Predictions of a model fitted to DFT for possibly hypothetical materials.

[ML-r²SCAN+rVV10] Ti₃B₄(001) [Immm]/Na₃AgO₂(001) [Ibam] interface (remark: this method failed a lab check): work of separation = 1.79 J/m^2